Estimated by a model fitted to DFT

polar orthorhombic hafnium oxide (Pca21, #29), sodium interstitial paired with an oxygen-site vacancy (Na_i–V_O)
functional: surrogate DFT-HSE06
remark: shallow levels aren't counted
transition level above valence band (+3/+1): 3.5 eV